Estimated by a model fitted to DFT

Calculations on orthorhombic SrBi2Ta2O9(100) covered by CsCl-type LiTl(100) with ML-r2SCAN+rVV10 (remark: this method failed a lab check: work of separation) yield a work of separation of 1.72 J m⁻².

Calculations on trigonal Te(10-10) covered by cubic NaF(100) with ML-r2SCAN+rVV10 yield a work of separation of 0.22 J m⁻².

With ML-r2SCAN+rVV10, we obtain for an Y(0001) coating on WO3(010) (remark: this method failed a lab check: a work of adhesion's change between two substrates) a work of separation of 3.84 J m⁻².

Calculations on cubic KZnF3(110) covered by cubic PtSn2(110) with ML-r2SCAN+rVV10 (remark: this method failed a lab check: work of separation) yield a work of separation of 0.41 J m⁻².

Calculations on Sc(0001) on CoSi(110) (FeSi structure) with ML-r2SCAN+rVV10 (remark: this method has passed no lab check, and failed one on pairs that react) yield a work of separation of 3.63 J m⁻².

With ML-r2SCAN+rVV10, we obtain for orthorhombic Bi2GeO5(100) covered by cubic ZrRu(111) (remark: this method failed a lab check: work of separation) a work of separation of 2.93 J m⁻².

Calculations on monoclinic Ga4GeO8(001) covered by C15 NdMg2(100) with ML-r2SCAN+rVV10 (remark: this method failed a lab check: work of separation) yield a work of separation of 2.87 J m⁻².

Calculations on tetragonal TlInSe2(211) covered by cubic TiPtGe(100) with ML-r2SCAN+rVV10 yield a work of separation of 1.3 J m⁻².

With ML-r2SCAN+rVV10, we obtain for hexagonal Sr(0001) covered by hexagonal Sm(0001) a work of separation of 1.3 J m⁻².

With ML-r2SCAN+rVV10, we obtain for tetragonal Zr3Te(101) covered by bcc Li(110) a work of separation of 1.48 J m⁻².

With ML-r2SCAN+rVV10, we obtain for CsCl-type LiTl(110) covered by α-Pt2Si(101) a work of separation of 2.3 J m⁻².

With ML-r2SCAN+rVV10, we obtain for rhombohedral NaHoS2(0001) covered by cubic LaPb3(110) (remark: this method failed a lab check: work of separation) a work of separation of 0.96 J m⁻².

With ML-r2SCAN+rVV10, we obtain for tetragonal Hf3Te2(001) covered by TiSi2(111) (Fddd) a work of separation of 0.48 J m⁻².

Calculations on cubic C(100) covered by C49 ZrSi2(001) with ML-r2SCAN+rVV10 (remark: this method failed a lab check: work of separation) yield a work of separation of 3.75 J m⁻².

With ML-r2SCAN+rVV10, we obtain for rhombohedral RbTbS2(10-14) covered by hexagonal VB2(10-12) (remark: this method failed a lab check: work of separation) a work of separation of 1.52 J m⁻².

Calculations on rhombohedral NaHoS2(0001) covered by tetragonal La2O2Te(101) with ML-r2SCAN+rVV10 yield a work of separation of 1.27 J m⁻².